Estimated by a model fitted to DFT

Formula, Method, Remark, Ideal work of separation (W_sep) [J/m²]
tetragonal bismuth oxyselenide (101) grown on hexagonal zinc sulfide (10-10), ML-r²SCAN+rVV10, -, 0.6
bcc niobium (111) grown on bcc molybdenum (111), ML-r²SCAN+rVV10, -, 6.8
D03 triiron silicide (111) grown on Cu3Au-type PaIr3 (100), ML-r²SCAN+rVV10, -, 5.1
C15 HfMo2 (110) grown on cubic thorium mononitride (100), ML-r²SCAN+rVV10, -, 3.2
L12 NbIr3 (100) grown on cubic ScPtSb (100), ML-r²SCAN+rVV10, this method failed a lab check: work of separation, 3.2
cubic gallium antimonide (100) grown on rhombohedral LaCuO2 (01-12), ML-r²SCAN+rVV10, -, 0.8
rutile iridium oxide (110) grown on cubic ZrMo2 (110), ML-r²SCAN+rVV10, -, 5.2
orthorhombic zirconium digermanide (021) grown on cubic MgPd (100), ML-r²SCAN+rVV10, -, 2.8
orthorhombic Sr2Sn (001) grown on rhombohedral potassium lanthanum sulfide (10-11), ML-r²SCAN+rVV10, -, 0.7
P-4m2 InGaAs2(100) [zincblende (110)] on P42/mnm MgF2(110), ML-r²SCAN+rVV10, -, 0.3
AlB2-type yttrium disilicide (10-10) grown on orthorhombic LaAsTe (001), ML-r²SCAN+rVV10, this method failed a lab check: work of separation, 1
tetragonal VNi3 (001) grown on antifluorite dirhodium phosphide (111), ML-r²SCAN+rVV10, -, 3.7
P-43m Cu3TaSe4(100) on I41/a BaMoO4(001), ML-r²SCAN+rVV10, -, 0.7
Fmmm Cs2P3(111) on P42/mnm MgF2(110), ML-r²SCAN+rVV10, -, 0.4
Pm-3m FeNi3(111) on Pm-3m SrMg(110), ML-r²SCAN+rVV10, -, 2.4
cubic cobalt monosilicide (110) grown on orthorhombic potassium aurate (010), ML-r²SCAN+rVV10, this method failed a lab check: work of separation, 0.4
cubic LaNi2 (111) grown on tetragonal Cs2HgO2 (001), ML-r²SCAN+rVV10, this method failed a lab check: work of separation, 0.8
hexagonal cobalt (0001) grown on cubic NiMnSb (100), ML-r²SCAN+rVV10, -, 3.6
antifluorite diiridium phosphide (111) grown on cubic lithium antimonide (100), ML-r²SCAN+rVV10, this method failed a lab check: work of separation, 2.1
cubic cobalt aluminide (100) grown on cubic neodymium monoselenide (100), ML-r²SCAN+rVV10, -, 3.1
orthorhombic Pd3S (001) grown on tetragonal Cr5B3 (001), ML-r²SCAN+rVV10, -, 4.1
orthorhombic Zr2Se (010) grown on cubic AuZn (100), ML-r²SCAN+rVV10, -, 2.7
monoclinic molybdenum dioxide (10-1) grown on perovskite yttrium scandate (110), ML-r²SCAN+rVV10, this method failed a lab check: work of separation, 2
cubic ZrRu (110) grown on tetragonal Zr3GeO8 (101), ML-r²SCAN+rVV10, this method failed a lab check: work of separation, 2.6
hexagonal lead iodide (0001) [4H polytype] grown on rhombohedral nickel chloride (0001), ML-r²SCAN+rVV10, -, 0.2
Fm-3m CoSi2(111) on P-3m1 Ta2C(01-11), ML-r²SCAN+rVV10, -, 3.4
Pm-3m NiAl(110) on R-3m RbHoS2(0001), ML-r²SCAN+rVV10, this method failed a lab check: work of separation, 0.3
tantalum nitride (11-20) [P-62m] grown on δ-NbN (100), ML-r²SCAN+rVV10, -, 2.5
cubic silver bromide (111) grown on cubic germanium (111), ML-r²SCAN+rVV10, -, 0.8
cubic Nb3Pt (111) grown on hexagonal samarium (0001), ML-r²SCAN+rVV10, -, 3.4
CsCl-type SmRh (111) grown on trigonal SrMg2Bi2 (0001), ML-r²SCAN+rVV10, this method failed a lab check: work of separation, 2.1
trigonal Zr5Te6 (11-20) grown on cubic indium phosphide (110), ML-r²SCAN+rVV10, this method failed a lab check: work of separation, 1.1